Surrogate-model predictions

At the surrogate HSE06 level, the K_i defect adjacent to the Na_i defect in 4H-SiC shows a binding energy in the neutral charge state of 0.01 eV.